Rough figures, taken from calculations and perturbed at random.

Within approximate r²SCAN+rVV10, the unrelaxed work of separation for monolayer Bi2Te3 on Ag(110) comes to about 1.22 J/m².
As for crystalline Rh₃Hf/amorphous HfO₂, interfacial oxygen 2 nm⁻² (remark: a learned potential made the glass), the unrelaxed work of separation with approximate DFT-r2SCAN comes out at 2.9 J/m².
Approximate DFT-r2SCAN predicts the unrelaxed work of separation for Sc₃Pb/amorphous HfO₂ (remark: a learned potential made the glass) to be about 3.3 J/m².
Using approximate DFT-r2SCAN, we find that the unrelaxed work of separation for Au₃Ti/amorphous Al₂O₃ (remark: a learned potential made the glass) is about 1.94 J/m².
The approximate DFT-r2SCAN value of the unrelaxed work of separation for crystalline Mo₃TiC₄/amorphous Al₂O₃, interfacial oxygen 4.5 nm⁻² (remark: a learned potential made the glass) is 2.13 J/m².
If approximate DFT-r2SCAN is used for crystalline NbAlN₂/amorphous HfO₂, interfacial oxygen 7 nm⁻² (remark: a learned potential made the glass), the resulting unrelaxed work of separation is 4.48 J/m².
